Machine-learning estimates, not calculations

With surrogate r2SCAN+rVV10, we obtain for the tetragonal Zr₃Ge(100)/cubic YIr₂(100) interface a work of separation of 4.36 J m⁻².
Calculations on bixbyite-type In₂O₃(110) with a CoAl(110) overlayer with surrogate r2SCAN+rVV10 (remark: this method failed a lab check: a work of adhesion's change between two substrates) yield a work of separation of 2.06 J m⁻².
Calculations on the L12 CuAu₃(100)/rutile IrO₂(110) interface with surrogate r2SCAN+rVV10 yield a work of separation of 2.15 J m⁻².
With surrogate r2SCAN+rVV10, we obtain for the hexagonal Mg(0001)/orthorhombic RuGa₂(001) interface (remark: this method failed a lab check: work of separation) a work of separation of 2.15 J m⁻².
Calculations on the cubic Fe(110)/cementite-type Cr₃C(011) interface with surrogate r2SCAN+rVV10 yield a work of separation of 5.27 J m⁻².
With surrogate r2SCAN+rVV10, we obtain for the fcc Ni(110)/tetragonal W₂B(211) interface a work of separation of 4.78 J m⁻².
Calculations on Pm-3m BaSnO3(100) on Pnma BaCeO3(010) with surrogate r2SCAN+rVV10 yield a work of separation of 1.33 J m⁻².
Calculations on the fcc Cu(111)/tetragonal FeNi(100) interface with surrogate r2SCAN+rVV10 yield a work of separation of 3.67 J m⁻².
With surrogate r2SCAN+rVV10, we obtain for the cubic Mo₃Ge(100)/rhombohedral NaInSe₂(112̄0) interface (remark: this method failed a lab check: work of separation) a work of separation of 1.98 J m⁻².
Calculations on the tetragonal Pt₃Ge(211)/B2 VTc(110) interface with surrogate r2SCAN+rVV10 yield a work of separation of 4.58 J m⁻².
With surrogate r2SCAN+rVV10, we obtain for KMgF₃(110) with a V(110) overlayer (remark: this method failed a lab check: a work of adhesion's change between two substrates) a work of separation of 0.8 J m⁻².
With surrogate r2SCAN+rVV10, we obtain for the WC-type ZrTe(101̄0)/hexagonal Re(0001) interface a work of separation of 1.84 J m⁻².
With surrogate r2SCAN+rVV10, we obtain for P63/mmc MnAs(10-11) on I4/mmm MoSi2(101) a work of separation of 2.18 J m⁻².
Calculations on the cubic Ir(110)/hexagonal Ru(101̄0) interface with surrogate r2SCAN+rVV10 yield a work of separation of 5.45 J m⁻².
With surrogate r2SCAN+rVV10, we obtain for P63/mmc Mg(10-10) on P63mc GaN(11-20) (remark: this method failed a lab check: work of separation) a work of separation of 1.71 J m⁻².
With surrogate r2SCAN+rVV10, we obtain for the cubic RbCaF₃(100)/orthorhombic La₃TaO₇(110) interface a work of separation of 0.72 J m⁻².
With surrogate r2SCAN+rVV10, we obtain for Pnma GdAlO3(001) on Pnma ScAlO3(001) a work of separation of 3.55 J m⁻².
With surrogate r2SCAN+rVV10, we obtain for Fm-3m Pt(111) on I4/mcm Ni2B(101) a work of separation of 4.4 J m⁻².
Calculations on Ta₂C(0001) with a Zr(0001) overlayer with surrogate r2SCAN+rVV10 (remark: this method has passed no lab check, and failed one on pairs that react) yield a work of separation of 4.59 J m⁻².
Calculations on the orthorhombic ScGe(010)/monoclinic ZnAs₂(100) interface with surrogate r2SCAN+rVV10 (remark: this method failed a lab check: work of separation) yield a work of separation of 1.08 J m⁻².
Calculations on the pyrite-type CuS₂(100)/tetragonal Ba₂SnO₄(001) interface with surrogate r2SCAN+rVV10 (remark: this method failed a lab check: work of separation) yield a work of separation of 0.48 J m⁻².
Calculations on the hexagonal Pt₂Si₃(101̄0)/orthorhombic In₄Se₃(010) interface with surrogate r2SCAN+rVV10 (remark: this method failed a lab check: work of separation) yield a work of separation of 0.62 J m⁻².
Calculations on the bcc W(110)/orthorhombic Cs₂P₃(111) interface with surrogate r2SCAN+rVV10 (remark: this method failed a lab check: work of separation) yield a work of separation of 1.45 J m⁻².
Calculations on the CsCl-type TbZn(100)/cubic Xe(100) interface with surrogate r2SCAN+rVV10 (remark: this method failed a lab check: work of separation) yield a work of separation of 0.36 J m⁻².
With surrogate r2SCAN+rVV10, we obtain for ReB₂(101̄0) with a Sb(0001) overlayer (remark: this method has passed no lab check, and failed one on pairs that react) a work of separation of 1.71 J m⁻².
Calculations on P63/mmc Ti3AlC2(0001) on C2/c SnNb2O6(100) with surrogate r2SCAN+rVV10 (remark: this method failed a lab check: work of separation) yield a work of separation of 1.77 J m⁻².
With surrogate r2SCAN+rVV10, we obtain for Pm-3n Mo3Ge(100) on Pnma NiGe(001) a work of separation of 3.42 J m⁻².
Calculations on the cubic NiAl(111)/rhombohedral NaHF₂(011̄2) interface with surrogate r2SCAN+rVV10 (remark: this method failed a lab check: work of separation) yield a work of separation of 0.77 J m⁻².
Calculations on the cubic CoSi(111)/β-W(111) interface with surrogate r2SCAN+rVV10 yield a work of separation of 5.44 J m⁻².
Calculations on the bcc Li(100)/cubic RbBr(100) interface with surrogate r2SCAN+rVV10 (remark: this method failed a lab check: work of separation) yield a work of separation of 0.24 J m⁻².
Calculations on the hexagonal NbAu₂(101̄1)/fcc Pt(111) interface with surrogate r2SCAN+rVV10 yield a work of separation of 4.1 J m⁻².
Calculations on the CaCu5-type YCo₅(101̄0)/tetragonal Hf₂Si(211) interface with surrogate r2SCAN+rVV10 yield a work of separation of 4.58 J m⁻².